ML estimates for known or invented materials (not first-principles results):

Formula  Symmetry  System  Method  Remark  Result
Re(0001) (P63/mmc) deposited on GaSb(110) (F-43m)  -  -  ML-r²SCAN+rVV10 with HSE06 band edges  this method failed a lab check  electron barrier 0.26 eV
Ru6Co4Cr2O33  R32, no. 155  -  ML-r²SCAN+U and HSE06  -  static dielectric constant 7.9
CsCo7Mg12O38  P31m  -  ML-DFT-r2SCAN  -  shear modulus 36.7 GPa
a-Al-Si-Y-O (cation ratio Al:Si:Y = 49:37:14)  -  -  an ML model of a learned potential  -  density 2.97 g/cm³
CoAsS(120) (Pca21)/ScAlN2(010) (Pmc21) [wurtzite (10-10)], fit 2  -  -  ML-r²SCAN+rVV10 with HSE06 band edges  -  valence offset (film less substrate) 0.91 eV
InAs0.3125Sb0.6875/InAs0.9375Sb0.0625 on InAs0.625P0.375(001)  -  -  ML-HSE06 + spin-orbit coupling  this method failed a lab check  electron barrier from the first layer into the second -0.43 eV
AlCoFe  P-3m1, no. 164  -  ML-DFT-r2SCAN  -  formation energy -0.28 eV per atom
GaCaC3(11-21)  P63/mmc, no. 194  -  ML-DFT-r2SCAN  -  surface energy 0.80 J/m²
OsO2 on diamond(001)  -  -  ML-DFT-r2SCAN  -  interface energy 2.40 J/m²
a-Si-La-O (cation ratio Si:La = 52:48)  -  -  an ML model of a learned potential  -  density 4.46 g/cm³
In4Co5V  P4/mmm, no. 123  -  ML-DFT-r2SCAN  -  plasma frequency 2.76 eV
Ba2PtBi6  P-3m1  Pt and Bi on each other's sites, charge: 0  ML-DFT-r2SCAN  -  energy to exchange two nearby atoms 1.33 eV
a-Te-S-Sb-As (40 at.% S, 9 at.% Sb and 6 at.% As, balance Te)  -  -  ML-r²SCAN+D3  a learned potential made the glass  formation energy 0.03 eV/atom
Co(0001) deposited on SnO2(100) (rutile type)  -  -  ML-r²SCAN+rVV10 with HSE06 band edges  -  electron barrier -0.24 eV
Ni3Co12TaB8  P42/mnm, no. 136  -  ML-DFT-r2SCAN  -  resistivity at 300 K 41.5 μΩ cm
Au(111) deposited on SrHfO3(001) (orthorhombic perovskite type)  -  -  ML-r²SCAN+rVV10 with HSE06 band edges  -  electron barrier 2.86 eV